Throughout this document, values are a machine-learned model's estimates of what the named functional would produce, not calculations or measurements. Some random noise has been added.

The ML-estimated HSE06 prediction for the pair binding energy (neutral defects, isolated defects minus complex) of a W interstitial paired with a vanadium interstitial in zinc blende SiGe (F-43m, ordered alloy) is 0.4 eV.
The interstitial trapping energy for a single Hf interstitial attached to a vacancy with four S on neighbouring lattice sites in diamond-cubic Ge (Fd-3m) (remark: all defects neutral), according to ML-estimated HSE06, is about 2.8 eV.
Method: ML-estimated HSE06; property: binding energy (neutral pair from neutral constituents, > 0 is attractive); structure: the Nb–C complex (Nb_{Si}–Cᵢ) in zincblende SiGe (F4̄3m, no. 216, an ordered alloy); value: 2.58 eV.
Note that the ML-estimated HSE06 E_bind for neutral defects (isolated defects minus complex) for interstitial Au next to interstitial Pd in zinc-blende SiGe (F-43m, an ordered alloy) is about 1.1 eV.
Modelling a cluster of two Bi and two B substituted next to a vacancy in diamond-cubic Ge (remark: all defects neutral) with ML-estimated HSE06, one finds that the total vacancy-dopant binding energy is 3.3 eV.
This section concerns Be on Ge's site next to interstitial S in zinc-blende SiGe (F-43m, an ordered alloy), whose pairing energy (energy cost of separating the pair) for neutral defects in ML-estimated HSE06 is about 1.8 eV.
Note on the nickel-zinc pair (Niᵢ–Znᵢ) in α-germanium: binding energy (positive if they attract) (between neutral defects) with ML-estimated HSE06 is about 0.95 eV.
If ML-estimated HSE06 is used for diamond cubic silicon containing one Mo atom in an interstitial position attached to a vacancy with one Sb on neighbouring lattice sites (remark: all defects neutral), the resulting stepwise interstitial binding energy is 3.04 eV.
Going by ML-estimated HSE06, the E_b for neutral pair from neutral constituents (positive = bound) for a Pt interstitial defect paired with Ni at a substitutional site in silicon (Si) should be 1.93 eV.
ML-estimated HSE06 incremental interstitial binding energy for one Zn atom in an interstitial position bound to a monovacancy with three In substituted in its first shell in diamond-cubic germanium (Fd-3m, No. 227) (remark: all defects neutral): 2.33 eV.
